Surrogate-model predictions

Crystal & Space group & Case & Functional & Remark & Result \\
\hline
diamond-cubic Ge & Fd$\bar{3}$m & Cr in an interstitial position adjacent to a substitutional Sb atom & ML-DFT-HSE06 & shallow levels aren't counted & (1+/2+) thermodynamic transition level above the valence band edge 0.38 eV \\
SiC & P63mc & La migration by the interstitial mechanism, 4H, charge +1 & estimated DFT-HSE06 & - & migration barrier 2.26 eV \\
monoclinic HfO$_{2}$ & - & W substitutional on Hf adjacent to a Re substitutional on Hf & estimated DFT-HSE06 & - & complex binding energy (isolated defects minus complex) for (Re$_{Hf}$–W$_{Hf}$)$^{4+}$ formed from Re$_{Hf}^{2+}$ + W$_{Hf}^{2+}$ -0.66 eV \\
corundum (Al$_{2}$O$_{3}$) & - & Si substitutional on Al adjacent to a Li substitutional on Al & surrogate DFT-HSE06 & shallow levels aren't counted & (3-/1-) thermodynamic transition level above the valence band edge 7.77 eV \\
wurtzite AlN & P6$_{3}$mc & Zn substitutional on Al adjacent to a Zn substitutional on Al & ML-predicted DFT-HSE06 & shallow levels aren't counted & (1-/0) thermodynamic transition level above the valence band edge 0.81 eV \\
HfZrO4 & Pc & Ag on Zr's site next to I on O's site, an ordered alloy & ML-predicted DFT-HSE06 & - & complex binding energy (isolated defects minus complex) for (Ag$_{Zr}$–I$_{O}$)$^{6+}$ formed from Ag$_{Zr}^{1+}$ + I$_{O}^{5+}$ 2.9 eV \\
zinc blende BN & - & migration of the Lu interstitial, charge state +1 & ML-estimated DFT-r2SCAN & - & migration barrier 2.06 eV \\
zinc blende ZnTe & - & V$_{Zn}$-mediated Y$_{Zn}$ diffusion, charge state -1 & ML-estimated DFT-HSE06 & - & migration barrier 1.54 eV \\
zinc-blende GaAs & F-43m & Cd on Ga's site next to interstitial H & estimated DFT-HSE06 & - & complex binding energy (isolated defects minus complex) for (Cd$_{Ga}$–H$_{i}$)$^{0}$ formed from Cd$_{Ga}^{1-}$ + H$_{i}^{1+}$ 0.71 eV \\
β-Ga$_{2}$O$_{3}$ & - & migration of the Sc interstitial, charge state +3 & ML-predicted DFT-r2SCAN & - & migration barrier 0.82 eV \\
m-ZrO$_{2}$ & - & Li substitutional on Zr adjacent to a Ga substitutional on Zr & ML-DFT-HSE06 & shallow levels aren't counted & (2-/1-) thermodynamic transition level above the valence band edge 1.33 eV \\
C & Fd$\bar{3}$m & Co in an interstitial position adjacent to a substitutional Ag atom & ML-estimated DFT-HSE06 & - & complex binding energy (isolated defects minus complex) for (Ag$_{C}$–Co$_{i}$)$^{2-}$ formed from Ag$_{C}^{2-}$ + Co$_{i}^{0}$ 4.4 eV \\